Estimates, from a fitted model

Key facts about Gd1.92Fe0.08Zr2O7
• ML-estimated bulk modulus: 174 GPa

Key facts about Ti0.02Ta0.98C0.994
• ML-estimated bulk modulus: 389 GPa

Key facts about GdHO2 (P21/m, No. 11)
• ML-estimated bulk modulus: 107 GPa

Key facts about AlNb2Ga
• ML-estimated bulk modulus: 242 GPa

Key facts about Sn0.98Ga0.02O
• ML-estimated bulk modulus: 29.1 GPa

Key facts about VK7S6
• ML-estimated bulk modulus: 21.0 GPa